| Compound | Functional | Remark | Electron barrier from the first layer into the second [eV] |
|---|---|---|---|
| AlSb0.3125As0.6875/In0.3125Ga0.6875As0.5P0.5 heterostructure, (001) orientation, at the in-plane lattice constant of In0.25Ga0.75As | ML-HSE06 + SOC | this method failed a lab check | -0.31 |
| GaN/Zn0.6875Mg0.3125O heterostructure, (10−10) orientation, at the in-plane lattice constant of ZnO | ML-HSE06 + SOC | this method failed a lab check | 0.09 |
| Ge/Ga0.875In0.125P heterostructure, (001) orientation, at the in-plane lattice constant of Ge0.9Sn0.1 | ML-HSE06 + SOC | this method failed a lab check | 0.14 |
| MgSe0.125Te0.875/InSb on CdTe(001) | ML-HSE06 + SOC | this method failed a lab check | -1.21 |
| GaSb/Al0.5Ga0.5As0.75Sb0.25 on AlAs0.375P0.625(001) | ML-HSE06 + SOC | this method failed a lab check | 0.10 |
| In0.125Ga0.875As0.1875Sb0.8125/Al0.5625Ga0.4375As0.3125Sb0.6875 heterostructure, (001) orientation, at the in-plane lattice constant of InAs0.9375Sb0.0625 | ML-HSE06 + SOC | this method failed a lab check | 0.51 |
| Al0.875Ga0.125As0.9375P0.0625/Al0.9375In0.0625As heterostructure, (110) orientation, at the in-plane lattice constant of Si | ML-HSE06 + SOC | this method failed a lab check | -0.06 |
| In0.25Al0.375Ga0.375As/Al0.4375In0.5625P heterostructure, (110) orientation, at the in-plane lattice constant of InAs0.75P0.25 | ML-HSE06 + SOC | this method failed a lab check | 0.35 |
| Al0.75Ga0.25N/In0.1875Al0.1875Ga0.625N on GaN(10−10) | ML-HSE06 + SOC | this method failed a lab check | -1.04 |
| Ga0.875Al0.125As/Ge0.75Si0.25 heterostructure, (110) orientation, at the in-plane lattice constant of Al0.8125Ga0.1875P | ML-HSE06 + SOC | this method failed a lab check | -0.26 |
| Hg0.0625Zn0.9375S0.6875Te0.3125/In0.125Al0.125Ga0.75P heterostructure, (001) orientation, at the in-plane lattice constant of GaP0.3125Sb0.6875 | ML-HSE06 + SOC | this method failed a lab check | -0.02 |
| GaSb0.5As0.5/Al0.625Ga0.375As0.8125Sb0.1875 heterostructure, (001) orientation, at the in-plane lattice constant of InP | ML-HSE06 + SOC | this method failed a lab check | 0.32 |
| In0.375Al0.625As0.6875Sb0.3125/Hg0.25Zn0.75S0.5Te0.5 heterostructure, (001) orientation, at the in-plane lattice constant of In0.8125Al0.1875As | ML-HSE06 + SOC | this method failed a lab check | -0.31 |
| In0.3125Ga0.6875As0.6875P0.3125/Ga0.3125Al0.6875As heterostructure, (001) orientation, at the in-plane lattice constant of ZnSe | ML-HSE06 + SOC | this method failed a lab check | 0.39 |
| InAs0.125P0.4375Sb0.4375/In0.375Ga0.625As0.8125Sb0.1875 on GaSb(110) | ML-HSE06 + SOC | this method failed a lab check | -0.47 |
| Al0.375In0.625Sb/Mg0.375Cd0.625Te heterostructure, (110) orientation, at the in-plane lattice constant of MgSe0.1875Te0.8125 | ML-HSE06 + SOC | this method failed a lab check | 0.30 |
| Mg0.8125Hg0.1875S/Al0.625Ga0.375As0.25Sb0.75 heterostructure, (001) orientation, at the in-plane lattice constant of GaAs | ML-HSE06 + SOC | this method failed a lab check | 0.30 |
| Ga0.9375Al0.0625Sb/MgS heterostructure, (001) orientation, at the in-plane lattice constant of Zn0.5Cd0.3125Mg0.1875Te | ML-HSE06 + SOC | this method failed a lab check | 0.37 |
| In0.1875Ga0.8125Sb/AlAs on InP(001) | ML-HSE06 + SOC | this method failed a lab check | -0.17 |
| In0.1875Ga0.8125As0.6875Sb0.3125/GaSb0.8125As0.1875 heterostructure, (001) orientation, at the in-plane lattice constant of AlAs0.625Sb0.375 | ML-HSE06 + SOC | this method failed a lab check | 0.45 |
| Ga0.25In0.75As/AlAs heterostructure, (001) orientation, at the in-plane lattice constant of InAs | ML-HSE06 + SOC | this method failed a lab check | 0.80 |
| Ge/Al0.9375Ga0.0625As0.9375Sb0.0625 heterostructure, (001) orientation, at the in-plane lattice constant of GaAs | ML-HSE06 + SOC | this method failed a lab check | -0.01 |
| GaP0.875As0.125/In0.3125Al0.5Ga0.1875P heterostructure, (001) orientation, at the in-plane lattice constant of Ge | ML-HSE06 + SOC | this method failed a lab check | 0.02 |
| Al0.5625Ga0.4375As0.875Sb0.125/Ga0.1875In0.8125As heterostructure, (001) orientation, at the in-plane lattice constant of InP | ML-HSE06 + SOC | this method failed a lab check | -0.90 |